compound; space group; system; functional; E_vac − EF [eV]
strontium silver antimonide (Sr2AgSb2); #12; (20-1) face; ML-DFT (r2SCAN); 2.7
intermetallic Y5Pb3 (10-12); #193; -; ML-DFT (r2SCAN); 3.6
cobalt palladium selenide (CoPd3Se); #4; (10-1) face; ML-DFT (r2SCAN); 4.9
intermetallic Cd5Au3 (110); #140; -; ML-DFT (r2SCAN); 4.2